Values estimated by a neural network for possibly hypothetical materials (not calculations)

Crystal; Method; Remark; Formation energy [eV/atom]
a-Al59Ti41; ML-r2SCAN; a learned potential made the glass; -0.23
non-crystalline P23Se77; ML-r2SCAN+rVV10; a learned potential made the glass; 0.04
non-crystalline Ga38Ge21Se41; ML-r2SCAN+rVV10; a learned potential made the glass; -0.35
amorphous As32Se38S30; ML-r2SCAN+rVV10; a learned potential made the glass; -0.01
non-crystalline Hf0.49La0.21Zr0.17Al0.13OxNy (N/(N+O) = 0.75); ML-r2SCAN+rVV10; a learned potential made the glass; -2.14
amorphous Al42Si32Y26 oxynitride with 12% N; ML-r2SCAN+rVV10; a learned potential made the glass; -3.07
non-crystalline B0.8Nb0.2O1.7; ML-r2SCAN+rVV10; a learned potential made the glass; -2.58
non-crystalline Hf0.81Zr0.09Si0.1OxNy (N/(N+O) = 0.22); ML-r2SCAN+rVV10; a learned potential made the glass; -3.17
non-crystalline Ag48Ge34Sb18; ML-r2SCAN+rVV10; a learned potential made the glass; 0.26
non-crystalline Zn0.74Sn0.2In0.06O1.23; ML-r2SCAN+rVV10; a learned potential made the glass; -1.62
amorphous Ga39Sb7Zr54; ML-r2SCAN+rVV10; a learned potential made the glass; -0.44
amorphous Zr83Mg17 oxide; ML-r2SCAN+rVV10; a learned potential made the glass; -3.58